Estimates, from a fitted model

Columns: ML-estimated Debye temperature [K]; ML-estimated ΔH_f [eV/atom]
DyV6Ge6 is 510 -0.45
Ga2V is 410 -0.21
Al1.01Co0.495Fe0.0297V0.4653 is 560 -0.41
MgZrNi2P2 is 450 -1.0
HoTlS2 is 210 -1.7
Ta2V3.53Si0.47 is 360 -0.21
Pd0.14Rh0.86 is 450 0.00
ZnSbS is 250 -0.46
DyTaNbV is 190 0.00
RbVFe6CuO13 is 460 -1.8
TaRhO (Ima2) is 330 -1.4
KLaCoO4 is 360 -2.3
In0.01Al0.99B2 (P6/mmm) is 870 -0.13
CuCrBi3 (Cmmm) is 120 0.03
Er6Ba6Te12CrS6 is 190 -1.8
OP2C is 240 -0.27